Estimates for ideal, clean interfaces

NbAs2(10-1) [C2/m]/MoC(11-20) [P-6m2] interface | ML-predicted r²SCAN+rVV10 | separation work: 2.22 J m⁻²
NaH(100) [Fm-3m]/BiO2(100) [C2/c] interface | ML-predicted r²SCAN+rVV10 | separation work: 0.78 J m⁻²
TaSb2(10-1) [C2/m]/Sb(0001) [R-3m] interface | ML-predicted r²SCAN+rVV10 | separation work: 0.49 J m⁻²
FePt(001) [P4/mmm]/ZnS(110) [F-43m] interface | ML-predicted r²SCAN+rVV10 (remark: this method failed a lab check: work of separation) | separation work: 1.87 J m⁻²
TiB(101) [Pnma]/WSi2(101) [I4/mmm] interface | ML-predicted r²SCAN+rVV10 | separation work: 3.88 J m⁻²
Ir3Ge7(110) [Im-3m]/Sr(0001) [P63/mmc] interface | ML-predicted r²SCAN+rVV10 | separation work: 2.26 J m⁻²
BAs(110) [F-43m]/GeSe(100) [Pnma] interface | ML-predicted r²SCAN+rVV10 | separation work: 0.86 J m⁻²
VB2(10-12) [P6/mmm]/Ge4As2Te7(0001) [R-3m] interface | ML-predicted r²SCAN+rVV10 (remark: this method failed a lab check: work of separation) | separation work: 1.9 J m⁻²
Pd3Sn(111) [Pm-3m]/AuSn4(001) [Ccce] interface | ML-predicted r²SCAN+rVV10 | separation work: 2.03 J m⁻²
CoSi(110) [P213]/Sr2GeSe4(010) [Ama2] interface | ML-predicted r²SCAN+rVV10 (remark: this method failed a lab check: work of separation) | separation work: 0.82 J m⁻²
Pt(001) on a CaWO4(112) (scheelite type) substrate | ML-predicted r²SCAN+rVV10 (remark: this method failed a lab check: a work of adhesion's change between two substrates) | ideal work of separation (W_sep): 0.82 J m⁻²
HfSe2(0001) [P-3m1]/Cd2GeAs4(100) [Pnma] interface | ML-predicted r²SCAN+rVV10 | separation work: 0.36 J m⁻²
Cu(110) [Fm-3m]/YSi2(001) [I41/amd] interface | ML-predicted r²SCAN+rVV10 | separation work: 2.91 J m⁻²
Cmcm YGe(010) on Pbam Ru5Si3(110) | ML-predicted r²SCAN+rVV10 | separation work: 3.47 J m⁻²
Hf5Si3(0001) [P63/mcm]/Sc5Ge3(0001) [P63/mcm] interface | ML-predicted r²SCAN+rVV10 | separation work: 3.8 J m⁻²
Fm-3m PtIn2(111) on I4/mmm NbPd3(001) | ML-predicted r²SCAN+rVV10 | separation work: 2.78 J m⁻²
LaMg3(110) [Fm-3m]/Ac(111) [Fm-3m] interface | ML-predicted r²SCAN+rVV10 | separation work: 1.49 J m⁻²
PbTiO3(100) [Pm-3m]/NaI(100) [Fm-3m] interface | ML-predicted r²SCAN+rVV10 | separation work: 0.47 J m⁻²
CdTe(110) [F-43m]/TlInS2(0001) [P63/mmc] interface | ML-predicted r²SCAN+rVV10 | separation work: 0.21 J m⁻²
Fdd2 PtF4(010) on P2/c InNbO4(010) | ML-predicted r²SCAN+rVV10 | separation work: 1.02 J m⁻²
SrS(100) [Fm-3m]/BPO4(100) [I-4] interface | ML-predicted r²SCAN+rVV10 | separation work: 0.42 J m⁻²
ZrW2(110) [Fd-3m]/Cu(100) [Fm-3m] interface | ML-predicted r²SCAN+rVV10 | separation work: 4.19 J m⁻²
YSi2(001) [I41/amd]/KCl(100) [Fm-3m] interface | ML-predicted r²SCAN+rVV10 (remark: this method failed a lab check: work of separation) | separation work: 0.27 J m⁻²
Ni3C(01-12) [R-3c]/Mo(111) [Im-3m] interface | ML-predicted r²SCAN+rVV10 | separation work: 4.76 J m⁻²
Sc(0001) on GeO2(100) (rutile structure) | ML-predicted r²SCAN+rVV10 (remark: this method failed a lab check: a work of adhesion's change between two substrates) | ideal work of separation (W_sep): 6.32 J m⁻²
YNiBi(110) [F-43m]/BaBiO3(010) [C2/m] interface | ML-predicted r²SCAN+rVV10 | separation work: 2.89 J m⁻²
Zr(0001) on TaSi2(10−11) (C40 structure) | ML-predicted r²SCAN+rVV10 (remark: this method has passed no lab check, and failed one on pairs that react) | ideal work of separation (W_sep): 3.84 J m⁻²
Si3Ge(112) [P-4m2] [diamond structure (110)]/InGaP2(112) [P-4m2] [zincblende (110)] interface | ML-predicted r²SCAN+rVV10 | separation work: 2.42 J m⁻²
SrNbO3(010) [Pnma]/LaGaO3(001) [Pnma] interface | ML-predicted r²SCAN+rVV10 (remark: this method failed a lab check: work of separation) | separation work: 2.01 J m⁻²
Ti2InN(0001) [P63/mmc]/Pd2Si(0001) [P-62m] interface | ML-predicted r²SCAN+rVV10 | separation work: 4.23 J m⁻²
K(110) on a HfSi(111) (FeB type) substrate | ML-predicted r²SCAN+rVV10 (remark: this method has passed no lab check, and failed one on pairs that react) | ideal work of separation (W_sep): 0.89 J m⁻²
PbO(100) [Pbcm]/Mg3Sb2(10-11) [P-3m1] interface | ML-predicted r²SCAN+rVV10 | separation work: 0.4 J m⁻²